Surrogate-model predictions

{"compound": "crystalline InGaZnO4, with Ga and Zn ordered in rows", "system": "Ca_Zn substitutional defect and La occupying one Zn site on neighbouring sites", "method": "estimated HSE06", "binding energy (positive if they attract) (between neutral defects) [eV]": 0.08}
{"compound": "HfO2", "space_group": "Pca21", "system": "Te hopping via vacancies, polar orthorhombic, on O's site, paired with a vacancy of O, charge +2", "method": "ML-estimated r2SCAN", "diffusion barrier [eV]": 2.3}
{"compound": "diamond", "system": "interstitial H next to interstitial Mn", "method": "ML-predicted HSE06", "remark": "shallow levels aren't counted", "transition level for +1/0 relative to the VBM [eV]": 3.32}
{"compound": "hexagonal La2O3", "system": "Te_O-V_O pair with charge +2", "method": "surrogate r2SCAN", "migration barrier [eV]": 2.27}
{"compound": "α-quartz SiO2", "system": "Al on Si's site next to interstitial Li", "method": "estimated HSE06", "remark": "shallow levels aren't counted", "transition level for +1/0 relative to the VBM [eV]": 0.31}
{"compound": "ZrO2", "system": "interstitial Sr atoms in the +2 charge state, monoclinic", "method": "surrogate r2SCAN", "migration barrier [eV]": 2.21}
{"compound": "4H-SiC", "space_group": "P63mc", "system": "Te at a site normally held by C with C on the Si sublattice as its nearest neighbour", "method": "ML-estimated HSE06", "remark": "shallow levels aren't counted", "transition level above valence band (+1/0) [eV]": 2.16}
{"compound": "beta-Ga2O3", "space_group": "C2/m", "system": "P on O's site next to a vacancy of Ga", "method": "ML-HSE06", "fixed-charge binding energy (q = -2) [eV]": 2.27}
{"compound": "α-Al2O3", "system": "single Sn atom replacing Al directly beside substitutional P on the Al site", "method": "surrogate HSE06", "binding energy, neutral complex from neutral partners [eV]": 0.92}
{"compound": "ZnTe", "system": "Pd interstitial in the 0 charge state, zinc-blende", "method": "ML-HSE06", "migration barrier [eV]": 0.4}
{"compound": "HfZrO4", "space_group": "Pc", "system": "Ti at a site normally held by Hf in the first coordination shell of a single Na atom replacing Hf, an ordered alloy", "method": "ML-estimated HSE06", "equilibrium binding energy at the host's own trapped hole's level [eV]": 0.22}
{"compound": "wurtzite ZnO", "system": "V_Zn-Cl_i pair", "method": "estimated HSE06", "remark": "shallow levels aren't counted", "thermodynamic charge transition level (0/-1) from the valence band [eV]": 0.88}